Rough figures, taken from calculations and perturbed at random

- α-Al2O3, Si_Al-Zr_Al pair: approximate HSE06 (remark: some electrons of Si_Al–Zr_Al(-3) may be the host's own; some electrons of Si_Al–Zr_Al(-4) may be the host's own) transition level above valence band (-3/-4) 7.77 eV